Pt5Fe (No. 12), (31-1) face by ML-r²SCAN -> electron work function 5.42 eV
Ti3Rh5/InP(110) contact by ML-r2SCAN with HSE06 band edges (remark: this method failed a lab check) -> barrier height Φ_Bn 0.34 eV
GaPSe2S2 (No. 5), (100) face by ML-r2SCAN+rVV10 -> valence band maximum below the vacuum level 6.09 eV
La2Ba2O5 (No. 15), (13-2) face by ML-r²SCAN -> valence band maximum below the vacuum level 3.74 eV